Machine-learning estimates, not calculations

Crystal; Functional; Remark; Work of separation per unit area [J m⁻²]
film of CuSe2(010) on CdZnTe2(100) [zincblende (110)]; ML-r2SCAN+rVV10; this method failed a lab check: work of separation; 0.28